# Properties predicted by machine learning (not simulated directly)

Ac2HfMo2Ru2O12 (R3m)
functional: ML-r²SCAN
ħω_p: 0.61 eV

Mo5Co4Pt (P4/mmm)
functional: ML-r²SCAN
ħω_p: 4.85 eV

La2Y2InGa6Au11 (P23)
functional: ML-r²SCAN
ħω_p: 2.96 eV

Y2Zn2Se (R-3m)
functional: ML-r²SCAN
ħω_p: 3.48 eV

Be6HfZr3 (P21/m)
functional: ML-r²SCAN
ħω_p: 2.59 eV

Hf2TaRh (P4/mmm)
functional: ML-r²SCAN
ħω_p: 4.81 eV

Mg3Pd2Ga3 (Pnma)
functional: ML-r²SCAN
ħω_p: 4.91 eV

ScCoRh2As (P4/mmm)
functional: ML-r²SCAN
ħω_p: 2.99 eV

Ba2Zn2Cr3 (Fd-3m)
functional: ML-r²SCAN
ħω_p: 2.24 eV

MgCrTiS4 (Imma)
functional: ML-r²SCAN
ħω_p: 0.94 eV

Zr2Cr4C3As3 (C2/c)
functional: ML-r²SCAN
ħω_p: 1.42 eV

Fe2Ga8P (P4/mmm)
functional: ML-r²SCAN
ħω_p: 3.13 eV

La5SeS4 (Immm)
functional: ML-r2SCAN+rVV10
ħω_p: 5.20 eV

VRu4Ga5 (P4/mmm)
functional: ML-r²SCAN
ħω_p: 4.45 eV

diruthenium phosphide (Pnma)
functional: ML-r2SCAN, from the Fermi surface
average unscreened plasma frequency: 2.88 eV

Co2RhP (C2/m)
functional: ML-r²SCAN
ħω_p: 3.06 eV